# Surrogate-model predictions for materials that may not exist (not simulated directly)

monoclinic H9Hf5N3O (space group P2_1/c) was studied in ML-r2SCAN+rVV10, where its hole effective mass mh* equals 0.75 m_e.

triclinic Mn2O16Sr2V3Zr4 (space group P-1) was studied in ML-r2SCAN+U, where its hole effective mass mh* equals 12.3 m_e.

Y3ScAu12Se12 (space group R-3) was studied in ML-r2SCAN, where its hole effective mass mh* equals 1.29 m_e.

monoclinic AgBr5Ce (space group C2/c) was studied in ML-r2SCAN+rVV10, where its hole effective mass mh* equals 2.96 m_e.

Within ML-r2SCAN+rVV10, Cr2H8Se5N2O3 (space group P21) is found to have a hole effective mass mh* of 3.04 m_e.

Within ML-r2SCAN, monoclinic Be3MnS4 (space group P2/c) is found to have a hole effective mass mh* of 1.80 m_e.

Within ML-r2SCAN, trigonal AlGaMgO8Si2 (space group P-3m1) is found to have a hole effective mass mh* of 4.0 m_e.

Within ML-r2SCAN, monoclinic Cu2KNa2O10Se2 (space group C2/m) is found to have a hole effective mass mh* of 6.2 m_e.